ML estimates (not calculations)

formula, space group, case, functional, remark, result
CaCu2O2, I41/amd, "As on O's site, in the growth that favours it most", ML-r2SCAN with HSE06 band edges, further charges may be stable, defect formation enthalpy with the Fermi energy at midgap 4.21 eV
amorphous Co52Hf48 oxide, -, -, ML-r2SCAN with HSE06's shift, a learned potential made the glass; this method failed a lab check, predicted Tauc gap 4.13 eV
CdIn4As4Se, R3m, "neutral Se vacancy, Se-rich", ML-r²SCAN, -, formation energy E_f 2.76 eV
amorphous As16Ge32Se52, -, -, ML-r2SCAN with HSE06's shift, a learned potential made the glass; this method failed a lab check, predicted Tauc gap 1.24 eV